Q: What does ML-r2SCAN give for the Al4 Ge3 O12 (310) surface [C2/m, monoclinic] (from the bulk band edges)?
A: The ionization potential is 8.09 eV.

Task: estimate the ML-r2SCAN result for non-crystalline lithium-cobalt-nickel-nitrogen (41 at.% Li, 33 at.% Co, 21 at.% Ni and 5 at.% N) (remark: a learned potential made the glass; the modulus is about 15% above a fully relaxed glass's).
Answer: Young's modulus 69 GPa

Task: estimate the ML-r²SCAN+rVV10 result for the Cd1 O6 V2 (201) surface [C2/m, monoclinic].
Answer: ionization potential 8.05 eV

Task: estimate the ML-HSE06 + spin-orbit coupling result for the In0.125Al0.3125Ga0.5625As/Si1−xGex (x = 0.9375) interface, (110) orientation, at the in-plane lattice constant of GaAs (remark: this method failed a lab check).
Answer: electron barrier from the first layer into the second -0.19 eV